A fitted model's guesses for real and hypothetical materials (not first-principles results):

Ag2Bi2O7 (space group R-3m), diffusion of interstitial Ag, ion charge: 2, path: the easiest
functional: ML-HSE06 on a learned potential's paths
migration barrier: 0.6 eV